At the ML-r²SCAN level, a-GeAsTeSe (atomic ratio Ge:As:Te:Se = 36:33:23:8) (remark: a learned potential made the glass) shows a static relative permittivity of 21.9.
According to ML-r²SCAN, a-Te–Si–Al–O (23.1 at.% Te, 9.4 at.% Si, 1 at.% Al and 66.5 at.% O) (remark: a learned potential made the glass) has a static relative permittivity of 14.5.
According to ML-r²SCAN, a-Zr–Ca–O (26.7 at.% Zr, 9.9 at.% Ca and 63.4 at.% O) (remark: a learned potential made the glass) has a static relative permittivity of 20.7.
According to ML-r²SCAN, amorphous Pd82Ti18 oxide (remark: a learned potential made the glass) has a static relative permittivity of 18.0.
At the ML-r²SCAN level, amorphous Zr63Sn37 oxide (remark: a learned potential made the glass) shows a static relative permittivity of 19.4.
According to ML-r²SCAN, a-Si–Ta–O (20.5 at.% Si, 11 at.% Ta and 68.5 at.% O) (remark: a learned potential made the glass) has a static relative permittivity of 7.00.
At the ML-r²SCAN level, a-Hf–Ta–Y–O (17.9 at.% Hf, 9.8 at.% Ta, 4.9 at.% Y and 67.5 at.% O) (remark: a learned potential made the glass) shows a static relative permittivity of 19.3.
According to ML-r²SCAN, amorphous Sb78Zn11Ge11 oxide (remark: a learned potential made the glass) has a static relative permittivity of 14.2.
At the ML-r²SCAN level, a-Hf–Ta–Al–O (24.4 at.% Hf, 5.3 at.% Ta, 3.3 at.% Al and 67 at.% O) (remark: a learned potential made the glass) shows a static relative permittivity of 18.3.
At the ML-r²SCAN level, a-YTe (atomic ratio Y:Te = 21:79) (remark: a learned potential made the glass) shows a static relative permittivity of 27.5.
According to ML-r²SCAN, a-La–Y–O (24 at.% La, 16 at.% Y and 60 at.% O) (remark: a learned potential made the glass) has a static relative permittivity of 23.0.
At the ML-r²SCAN level, a-Zr–Y–Ta–O (26.6 at.% Zr, 6.1 at.% Y, 1.4 at.% Ta and 65.9 at.% O) (remark: a learned potential made the glass) shows a static relative permittivity of 23.1.